ML estimates (not calculations).

film of rhombohedral Cr2O3 (01-12) on hexagonal BaNiO3 (11-20) by ML-r2SCAN+rVV10 with HSE06 band edges -> valence band offset ΔE_v (positive if lower in BaNiO3) 0.86 eV